- Sr-Rh compound Sr3Rh (space group Cmcm): ML-r2SCAN meta-GGA plasma frequency 2.6 eV
- scandium silver arsenide (Sc2AgAs) (space group Amm2): ML-r2SCAN meta-GGA plasma frequency 3.0 eV
- Ta-V-Nb compound Ta2V3Nb (space group P63/mmc): ML-r2SCAN meta-GGA plasma frequency 2.8 eV
- CaIn6Mg6 (space group Immm): ML-r2SCAN meta-GGA plasma frequency 5.3 eV
- Y2RuGa2 (space group C2/m): ML-r2SCAN meta-GGA plasma frequency 2.6 eV
- Hf-Ni-Rh-Ga compound HfNiRhGa (space group F-43m): ML-r2SCAN meta-GGA plasma energy in r2SCAN 2.4 eV
- zirconium boride (Zr2B) (space group C2/m): ML-r2SCAN meta-GGA plasma frequency 3.3 eV
- Ca-Ni-Cu compound Ca2Ni16Cu (space group R3m): ML-r2SCAN meta-GGA plasma frequency 3.4 eV
- Y5Sn2Se2 (space group Cmce): ML-r2SCAN+rVV10 plasma frequency 1.9 eV
- CaAgSn2 (space group I4/mmm): ML-r2SCAN meta-GGA plasma frequency 5.2 eV
- BaNiMn (space group P21/c): ML-r2SCAN meta-GGA plasma frequency 1.6 eV
- Zr-Bi compound Zr5Bi (space group P4/mmm): ML-r2SCAN meta-GGA plasma frequency 3.6 eV
- Ba3SrGe2 (space group P21/m): ML-r2SCAN meta-GGA plasma frequency 0.3 eV
- Zn6Ga2Si3Ag (space group P1): ML-r2SCAN meta-GGA plasma frequency 5.0 eV
- palladium platinum silicide (Pd5Pt4Si4) (space group I4/m): ML-r2SCAN meta-GGA plasma frequency 4.1 eV
- RaFe4CuRh6 (space group P-6m2): ML-r2SCAN meta-GGA plasma frequency 3.6 eV
- chromium nickel germanide (CrNiGe) (space group P-62m): ML-r2SCAN meta-GGA plasma frequency 2.3 eV
- La-Ir-Mg compound La3IrMg4 (space group P4/mmm): ML-r2SCAN meta-GGA plasma frequency 3.1 eV
- TeHO (space group F-43m): ML-r2SCAN meta-GGA plasma frequency 4.5 eV
- scandium iridium aluminum boride (Sc2Ir5AlB2) (space group P4/mbm): ML-r2SCAN meta-GGA plasma frequency 2.2 eV
- LaPdPtAl (space group P21/m): ML-r2SCAN meta-GGA plasma frequency 3.9 eV
- LaI2 (lanthanum diiodide) (space group I4/mmm): ML-r2SCAN+rVV10 plasma frequency 2.6 eV
- Mn2Ga14SO7 (space group P21/m): ML-r2SCAN meta-GGA plasma energy in r2SCAN 2.1 eV
- PdAu5In4 (space group C2/m): ML-r2SCAN meta-GGA plasma frequency 6.1 eV
- Zr-V-Al compound ZrVAl (space group Amm2): ML-r2SCAN meta-GGA plasma frequency 1.4 eV
- AgOS4 (space group P-6m2): ML-r2SCAN meta-GGA plasma frequency 2.2 eV
- barium nickel gold silicide (BaNiAuSi) (space group Amm2): ML-r2SCAN meta-GGA plasma frequency 3.8 eV
- TaWRe2 (space group Fm-3m): ML-r2SCAN meta-GGA plasma frequency 6.6 eV
- La12Dy2Y4SiNi8 (space group P3): ML-r2SCAN meta-GGA plasma frequency 1.6 eV
- Ca-Sc-Cu-Rh compound Ca4Sc12Cu7Rh (space group P63/mmc): ML-r2SCAN meta-GGA plasma frequency 1.8 eV
- Zr-Au-In-Ga compound ZrAuInGa (space group Pmmm): ML-r2SCAN meta-GGA plasma frequency 5.1 eV
- Sc-Ti compound ScTi (space group Pmma): ML-r2SCAN, from the Fermi surface mean plasma frequency 2.3 eV